Surrogate-model predictions

cubic LaPd₃ (111) grown on monoclinic ZrTe₃ (001) | ML-predicted r2SCAN+rVV10 | work of separation 1.35 J m⁻²
P42/mnm RuO2(110) on Im-3m W(110) | ML-predicted r2SCAN+rVV10 | work of separation 3.9 J m⁻²
tetragonal Cu₂ZnSnSe₄ (001) grown on tetragonal BaTiO₃ (100) | ML-predicted r2SCAN+rVV10 | work of separation 1.07 J m⁻²
Pm-3m TbHg(100) on Im-3m Ra(110) | ML-predicted r2SCAN+rVV10 | work of separation 1.26 J m⁻²
rhombohedral Bi (0001) grown on cubic AlP (100) | ML-predicted r2SCAN+rVV10 (remark: this method failed a lab check: work of separation) | work of separation 0.51 J m⁻²
La (001) deposited on Al-terminated Ti₂AlN (0001) | ML-predicted r2SCAN+rVV10 (remark: this method has passed no lab check, and failed one on pairs that react) | work of separation 2.11 J m⁻²
cubic V₃Si (100) grown on hexagonal NbAu₂ (112̄0) | ML-predicted r2SCAN+rVV10 | work of separation 3.85 J m⁻²
I4/mmm TaNi2(110) on R-3m RbTmS2(10-11) | ML-predicted r2SCAN+rVV10 (remark: this method failed a lab check: work of separation) | work of separation 1.25 J m⁻²
tetragonal TiAl (101) grown on face-centered cubic Ni (110) | ML-predicted r2SCAN+rVV10 | work of separation 4.94 J m⁻²
C2/m Gd3BiO3(20-1) on Fm-3m AgBr(100) | ML-predicted r2SCAN+rVV10 | work of separation 1.41 J m⁻²
NaCl-type LiH (100) grown on tetragonal BaCu₂O₂ (001) | ML-predicted r2SCAN+rVV10 | work of separation 0.91 J m⁻²
tetragonal PdHg (101) grown on tetragonal CuAl₂ (211) | ML-predicted r2SCAN+rVV10 | work of separation 2.53 J m⁻²